amorphous Pt83Y12Si5 oxynitride with 39% N by ML-r2SCAN with HSE06's shift (remark: a learned potential made the glass; this method failed a lab check) => predicted optical band gap (Tauc) 2.87 eV
monolayer WSSe (S side down) on Cu3Au(111) by ML-r2SCAN+rVV10 with HSE06 band edges (remark: this method failed a lab check) => n-type Schottky barrier 0.47 eV
Cmcm Gd3NbO7(010) on R-3c TeO3(10-11) by ML-r2SCAN+rVV10 with HSE06 band edges (remark: 4f levels left out) => band offset VBM(Gd₃NbO₇) − VBM(TeO₃) 1.78 eV
BaSn₃B₄O₁₃ (space group #60), (211) slab, from the bulk band edges by ML-HSE => IP 8.42 eV
VAu₅ (space group #12), interstitial Au diffusion, path: the easiest by ML-r2SCAN on a learned potential's paths => activation energy for migration 0.12 eV
HfNb (space group #166), (0001) slab by ML-r2SCAN+D4 => E_vac − EF 3.81 eV
Ca₃Pd₄Sn₄ (space group #71), (107) slab by ML-r²SCAN => E_vac − EF 3.78 eV
ZrMn₈Sn₈Pd₉ (space group #62), (100) slab by ML-r²SCAN => E_vac − EF 4.37 eV
Rh₇Au₂ (space group #162), (21̄1̄2) slab by ML-r2SCAN+rVV10 => surface energy 2.30 J/m2
CoSi₂(111)–ML arsenene interface by ML-r2SCAN+rVV10 => unrelaxed work of separation W_sep 0.79 J/m2
lanthanum diantimonide (space group #12) by ML-r2SCAN+rVV10 => formation enthalpy -1.00 eV atom⁻¹
Ni2TiIn (space group Fm-3m), (221) surface by ML-RPBE => E_ads(H) from RPBE -0.59 eV
Ba₂Sb₃AsP₁₀ (space group #10) by ML-r2SCAN+rVV10 => formation enthalpy -0.37 eV atom⁻¹
Ca₃AgGa (space group #47) by ML-r²SCAN => predicted VBM–CBM gap 0.00 eV
copper(I) antimonide (space group #59), (001) slab by ML-RPBE => E_ads(O) from RPBE 1.23 eV
Cd0.8125Mg0.1875S0.8125Te0.1875/AlSb on Zn0.75Cd0.25Se(001) by ML-HSE06 with spin–orbit coupling (remark: this method failed a lab check) => band offset CBM(AlSb) − CBM(Cd₀.₈₁₂₅Mg₀.₁₈₇₅S₀.₈₁₂₅Te₀.₁₈₇₅) 0.67 eV
HfZr2Ge3 (space group P3), (0001) surface by ML-r2SCAN+rVV10 => surface energy 1.97 J/m2
Hf5Sn3 on Ge(001) by ML-r²SCAN => interfacial energy σ 0.16 J/m2
Sc₉In₃O₂ (space group #164) by ML-r²SCAN => predicted VBM–CBM gap 0.00 eV
ThSO4 (space group Pnma) by ML-r2SCAN+rVV10 => bulk modulus B 109 GPa
Eu₄Se₃Br (space group #139) by ML-r2SCAN+rVV10 => bulk modulus B 45.0 GPa
Ba₃In₂Zr₃O₁₂ (space group #230) by ML-r²SCAN => elastic shear modulus 46.2 GPa
Ra₂TiO₄ (space group #14), neutral O vacancy, O-rich by ML-r²SCAN => energy of formation 6.11 eV
trigonal CaSb₂O₆(101̄1)/cubic RuS₂(100) heterostructure by ML-r2SCAN+rVV10 with HSE06 band edges => band offset VBM(CaSb₂O₆) − VBM(RuS₂) -2.38 eV